Within ML-r2SCAN meta-GGA, PbMg2O4 (R3m) is found to have a static k value of 11.0.
Within ML-r2SCAN+rVV10, amorphous Bi$_{0.76}$La$_{0.12}$P$_{0.12}$O$_{1.62}$ (remark: a learned potential made the glass) is found to have a density ρ of 7.62 g/cm^3.
Within ML-r2SCAN meta-GGA, amorphous Si$_{0.48}$Na$_{0.38}$Al$_{0.14}$O$_{1.36}$ (remark: a learned potential made the glass) is found to have a static k value of 5.84.
the NbGe$_2$/AlGaAs$_2$(110) interface was studied in ML-r2SCAN meta-GGA, where its interfacial energy σ equals 1.15 J/m^2.
Within ML-r2SCAN meta-GGA, Ho1 O2 Te1 Y1 (R3m, No. 160) is found to have an electron effective mass of 0.84 m0.
Mo1 Na1 O8 Pu1 W1 (I$\bar{4}$, No. 82) was studied in ML-r2SCAN meta-GGA, where its K$_0$ equals 76 GPa.
the ZrNi$_2$Ga/F-terminated diamond(001) interface was studied in ML-r2SCAN with HSE06 band edges (remark: this method failed a lab check), where its Schottky barrier Φ$_n$ equals 0.60 eV.
Within ML-r2SCAN and HSE06, Cu4O(SeO3)3 (P-1) is found to have an electronic dielectric constant of 3.65.
Fe(110) on YF3(001) (β-YF3 structure) was studied in ML-r2SCAN+rVV10 (remark: this method failed a lab check), where its separation work equals 0.90 J/m^2.
The (100) surface of Hf1 Se1 (I4$_1$md, No. 109) was studied in ML-r2SCAN meta-GGA, where its surface energy σ equals 1.53 J/m^2.
Al1 Ta2 V3 (R$\bar{3}$m, No. 166) was studied in ML-r2SCAN meta-GGA, where its intrinsic resistivity at 300 K equals 70 uOhm cm.
A Cd$_{i}$ center in As1 Ca1 Cd3 P4 Pr1 (P6$_3$/mmc, No. 194) (in the growth limit that most favours this defect) was studied in ML-r2SCAN with HSE06 band edges (remark: further charges may be stable), where its defect formation enthalpy with the Fermi energy at midgap equals 2.22 eV.
the ScGa/Cd$_2$SeTe(001) interface was studied in ML-r2SCAN with HSE06 band edges (remark: this method failed a lab check), where its Schottky barrier Φ$_n$ equals -0.15 eV.
Ag3 Ge1 In3 S7 (P2$_1$2$_1$2$_1$, No. 19) was studied in ML-r2SCAN meta-GGA, where its electronic dielectric constant equals 7.22.
single-layer HfS$_2$ supported on HfSiS was studied in ML-r2SCAN+rVV10 with HSE06 band edges (remark: this method failed a lab check), where its Schottky barrier Φ$_n$ equals 0.25 eV.
Within ML-r2SCAN meta-GGA, C3 Cu2 Se2 (P2$_1$/m, No. 11) is found to have a formation energy per atom of -0.05 eV per atom.
C$_{12}$H$_{18}$O$_2$ (P$\bar{1}$, No. 2) was studied in ML-r2SCAN meta-GGA, where its static k value equals 3.63.
Within ML-r2SCAN with HSE06's shift, amorphous Sb$_{16}$Se$_{77}$Zn$_7$ (remark: a learned potential made the glass; this method failed a lab check) is found to have an estimated Tauc optical gap of 1.20 eV.
Cu1 O6 Si2 Zn1 (C2/c, No. 15) was studied in ML-PBEsol+U (remark: without LO-TO splitting), where its ω$_{max}$(Γ) equals 1050 cm^-1.
Within ML-r2SCAN on a learned potential's paths, vacancy-mediated Si self-diffusion in Ga1 Si1 Ta3 (Cmmm, No. 65) (path: the easiest) is found to have a migration barrier of 2.06 eV.
A S$_{i}$ center in Cd2 S3 Zn1 (Cmc2$_1$, No. 36) (in the growth limit that most favours this defect) was studied in ML-r2SCAN with HSE06 band edges (remark: further charges may be stable), where its defect formation enthalpy with the Fermi energy at midgap equals 1.62 eV.
Within ML-HSE06 hybrid DFT, Ba1 Gd2 Se4 (Pnma, No. 62) is found to have an electronic dielectric constant of 6.09.
Al0.8125Ga0.1875As/In0.3125Ga0.6875As on AlAs0.8125P0.1875(001) was studied in ML-HSE06 + spin-orbit coupling (remark: this method failed a lab check), where its E$_v$(Al$_{0.8125}$Ga$_{0.1875}$As) - E$_v$(In$_{0.3125}$Ga$_{0.6875}$As) equals -0.61 eV.
Within ML-r2SCAN+rVV10 with HSE06 band edges, a Pr$_{Hg}$ center in cinnabar-type HgTe (in the growth limit that most favours this defect) (remark: further charges may be stable) is found to have a defect formation enthalpy with the Fermi energy at midgap of 1.05 eV.